Machine-learning estimates, not calculations

When P21/m TaSe3(10-1) on Fm-3m Cs2SnCl6(111) is calculated with estimated r2SCAN+rVV10 (remark: this method failed a lab check: work of separation), the work of interfacial separation is 0.21 J m⁻². We ran estimated r2SCAN+rVV10 on Os(0001) deposited on Ca₄As₂O(101) (remark: this method failed a lab check: work of separation) and found that its work of interfacial separation is 1.83 J m⁻². When P42/mnm TiO2(100) on R-3m KLaO2(0001) is calculated with estimated r2SCAN+rVV10, the work of interfacial separation is 0.39 J m⁻². We ran estimated r2SCAN+rVV10 on Ti₃Al(0001) deposited on Nb₄N₅(001) and found that its work of interfacial separation is 3.59 J m⁻².